Learned estimates of DFT results for materials that may not exist (not simulated directly).

Task: estimate the ML-r²SCAN result for Mg3Au2Zn2 (Cmmm).
Answer: estimated band-gap energy 0.00 eV

Task: estimate the ML-r²SCAN result for Sr2CaGaAgF12 (P21/c).
Answer: estimated band-gap energy 1.31 eV